Surrogate-model predictions

Task: estimate the ML-predicted r²SCAN+rVV10 result for molybdenum(110) [Im$\bar{3}$m]/BaNb$_4$O$_6$(100) [P4/mmm].
Answer: work of separation 3.37 J/m²

Task: estimate the ML-predicted r²SCAN+rVV10 result for manganese arsenide (10$\bar{1}$0) [P6$_3$/mmc]/chromium(111) [Im$\bar{3}$m].
Answer: work of separation 2.92 J/m²

Q: What does ML-predicted r²SCAN+rVV10 give for Pnma NiGe(101) on Fddd RuAl2(001) (remark: this method failed a lab check: work of separation)?
A: The work of separation is 3.31 J/m².

Task: estimate the ML-predicted r²SCAN+rVV10 result for La(111) on Mo2C(111) (ζ-Fe2N structure) (remark: this method has passed no lab check, and failed one on pairs that react).
Answer: work of separation 3.05 J/m²